Surrogate-model predictions

We ran estimated r2SCAN+rVV10 on a film of FePt(001) on YP(100) and found that its work per unit area to separate the interface into two free surfaces is 2.54 J m⁻².